Machine-learning estimates, not calculations

compound; method; remark; result
cubic LaCd(110)/cubic Rb2Se(110); estimated r2SCAN+rVV10; this method failed a lab check: work of separation; work per unit area to separate the interface into two free surfaces 0.87 J/m²
Fm-3m NbC(100) on Fm-3m CeO2(110); estimated r2SCAN+rVV10; this method failed a lab check: work of separation; work per unit area to separate the interface into two free surfaces 1.59 J/m²
cubic LuIr2(111)/trigonal PdTe2(0001); estimated r2SCAN+rVV10; -; work per unit area to separate the interface into two free surfaces 2.51 J/m²
Cmcm CrB(010) on Fm-3m BaSe(100); estimated r2SCAN+rVV10; this method failed a lab check: work of separation; work per unit area to separate the interface into two free surfaces 1.32 J/m²
cubic ScPt3(100)/orthorhombic NiB(111); estimated r2SCAN+rVV10; -; work per unit area to separate the interface into two free surfaces 3.82 J/m²
orthorhombic Ru2Si(001)/tetragonal Ga2AsP(001) [zincblende (100)]; estimated r2SCAN+rVV10; this method failed a lab check: work of separation; work per unit area to separate the interface into two free surfaces 2.25 J/m²
orthorhombic Cr3C2(001)/orthorhombic Ag2O3(110); estimated r2SCAN+rVV10; this method failed a lab check: work of separation; work per unit area to separate the interface into two free surfaces 6.33 J/m²
cubic Na2O(111)/monoclinic Lu2Si2O7(110); estimated r2SCAN+rVV10; -; work per unit area to separate the interface into two free surfaces 1.04 J/m²
hexagonal Nb2GaC(10-10)/tetragonal AgGaTe2(101); estimated r2SCAN+rVV10; this method failed a lab check: work of separation; work per unit area to separate the interface into two free surfaces 1.13 J/m²
tetragonal AgAlS2(103)/cubic AlAs(110); estimated r2SCAN+rVV10; -; work per unit area to separate the interface into two free surfaces 1.11 J/m²
trigonal La2O3(01-11)/TiO2(100) [P4_2/mnm]; estimated r2SCAN+rVV10; -; work per unit area to separate the interface into two free surfaces 1.32 J/m²
monoclinic ScAl3N4(010) [wurtzite (11-20)]/orthorhombic TlF(100); estimated r2SCAN+rVV10; -; work per unit area to separate the interface into two free surfaces 0.73 J/m²
rhombohedral PtCoO2(0001)/hexagonal Si3N4(0001); estimated r2SCAN+rVV10; this method failed a lab check: work of separation; work per unit area to separate the interface into two free surfaces 4.91 J/m²
Ir(111)/SnO2(100) interface; estimated r2SCAN+rVV10; this method failed a lab check: a work of adhesion's change between two substrates; reversible work per unit area to separate the interface into two free surfaces 1.58 J/m²
hexagonal Pt2Si3(0001)/tetragonal TlInSe2(211); estimated r2SCAN+rVV10; this method failed a lab check: work of separation; work per unit area to separate the interface into two free surfaces 1.02 J/m²
Pnma BaBr2(001) on P21/c ZnAs2(100); estimated r2SCAN+rVV10; -; work per unit area to separate the interface into two free surfaces 0.33 J/m²
orthorhombic ScSi(010)/cubic ScNi2(110); estimated r2SCAN+rVV10; -; work per unit area to separate the interface into two free surfaces 3.35 J/m²
cubic NaF(100)/tetragonal MgGeAs2(110); estimated r2SCAN+rVV10; -; work per unit area to separate the interface into two free surfaces 0.29 J/m²
rhombohedral Bi2GeTe4(0001)/cubic Cs2TeCl6(111); estimated r2SCAN+rVV10; -; work per unit area to separate the interface into two free surfaces 0.21 J/m²
I41/amd SrCu2O2(101) on I-42d CuBSe2(101); estimated r2SCAN+rVV10; -; work per unit area to separate the interface into two free surfaces 1.34 J/m²
tetragonal TaRu(111)/cubic Au(110); estimated r2SCAN+rVV10; -; work per unit area to separate the interface into two free surfaces 4.04 J/m²
Fd-3m NdMg2(110) on Fm-3m Al(110); estimated r2SCAN+rVV10; -; work per unit area to separate the interface into two free surfaces 2.06 J/m²
P63/mmc Dy(0001) on Fd-3m HfMo2(110); estimated r2SCAN+rVV10; -; work per unit area to separate the interface into two free surfaces 3.58 J/m²
W(110)/ZnF2(110) interface; estimated r2SCAN+rVV10; this method failed a lab check: a work of adhesion's change between two substrates; reversible work per unit area to separate the interface into two free surfaces 0.93 J/m²